Estimated by a model fitted to DFT

Calculations on the Y_In-F_i pair in zinc-blende InP with ML-estimated HSE06 yield a pair binding energy at total charge -1 of 0.41 eV.
Calculations on a complex of a Si atom occupying a Sn site and interstitial C in cassiterite (SnO2) with estimated HSE06 (remark: shallow levels aren't counted) yield a +4/+2 level, VBM-referenced of 1.64 eV.
With surrogate HSE06, we obtain for F on C's site next to interstitial Li in 4H-SiC (remark: shallow levels aren't counted) a thermodynamic +2/+1 level above the valence band of 2.01 eV.
Calculations on the +1 state of the I_O–V_O complex in bixbyite Y2O3 with ML-HSE06 yield a migration energy of 3.11 eV.
Calculations on vacancy-mediated Be_Zn (V_Zn partner) with charge -2 in ZnSe (F-43m) (zinc-blende) with ML-estimated r2SCAN yield a migration enthalpy of 1.5 eV.
Calculations on Lu_Mg with a neighbouring V_Mg [-1] in MgO (Fm-3m) (rock-salt) with ML-r2SCAN yield a migration enthalpy of 3.12 eV.
Calculations on the 1NN complex of F at a site normally held by O with interstitial Be in theta-Al2O3 with ML-estimated HSE06 (remark: shallow levels aren't counted) yield a position of the +3/+1 level above the VBM of 4.07 eV.
With surrogate HSE06, we obtain for Sb_int, q = 0 in BeO (wurtzite) a migration enthalpy of 1.18 eV.